Compound	Space group	Method	Remark	Result
Ni(001) on LiCl(110) (rock salt structure)	-	ML-r2SCAN+rVV10 with HSE06 band edges	-	n-type SBH 3.52 eV
Fe₂₈Ga₅K₃Ta₆Te₂₀	P4/m	ML-r²SCAN	-	formation energy from the elements -0.26 eV per atom
Ag2HgBr4	I-4	ML-r2SCAN+rVV10	-	hole effective mass m_h* 1.87 m_0
a-SiBPOx (Si:B:P = 58:29:13)	-	ML-r2SCAN with HSE06's shift	a learned potential made the glass; this method failed a lab check	predicted E_g (Tauc) 8.00 eV